Predictions of a model fitted to DFT for known or invented materials (not calculations).

Gd2MoO5 [P-1] by ML-r²SCAN -> CBM effective mass 4.2 mₑ
Ir in Pt at 550 K by ML-r²SCAN -> GB segregation free energy 0.04 eV
amorphous Co72P28 by ML-r²SCAN (remark: a learned potential made the glass) -> mass density (ρ) 7.81 g/cm3
orthorhombic AlFe6Te3 [#63] by ML-GGA-PBEsol -> resistivity ρ at 300 K 85 micro-ohm cm
triclinic F3H10O3P3Se8 [#2] by ML-r2SCAN+rVV10 -> CBM effective mass 2.06 mₑ
Li2YPuS4 [P2/m] by ML-r²SCAN -> hole mass 2.08 mₑ
amorphous Ti0.55Al0.45O1.775 by ML-r2SCAN+rVV10 (remark: a learned potential made the glass) -> mass density (ρ) 3.64 g/cm3
K0.5Ag0.5NbO3–K0.5Ag0.5Ta0.25Nb0.75O3 heterointerface, strained to BaTi0.5Ge0.5O3 (001) by an ML model of a dielectric-dependent hybrid+SOC (remark: this method failed a lab check) -> conduction band step from K0.5Ag0.5NbO3 to K0.5Ag0.5Ta0.25Nb0.75O3 0.06 eV
amorphous Si0.62C0.28N0.1 (ρ = 2.428 g/cm³) by ML-r²SCAN (remark: a learned potential made the glass) -> static dielectric constant 14.6
triclinic FeGeS3 [#2] by ML-r2SCAN+U -> formation energy per atom -0.46 eV atom⁻¹
amorphous Te61Zr39 oxide by ML-r2SCAN with HSE06's shift (remark: a learned potential made the glass; this method failed a lab check) -> predicted optical band gap E_g from the Tauc plot 3.79 eV
monoclinic IrLa2O12OsZn2 [#4] by ML-r²SCAN -> hole mass 8.4 mₑ
orthorhombic ordered La2Se2.5S0.5 [#71] by ML-r2SCAN+rVV10 -> CBM effective mass 0.45 mₑ
triclinic Ga2NaO8SbW [#1] by ML-r2SCAN+U -> CBM effective mass 2.71 mₑ
Al2In4Ag2Sb2S7 [P-1], at 300 K by ML-r2SCAN+rVV10 -> isotopically pure κ_ph 0.94 W m⁻¹ K⁻¹
Pd5PtBi2 [Pbam] by ML-r²SCAN -> Drude plasma energy ħΩ_p 3.40 eV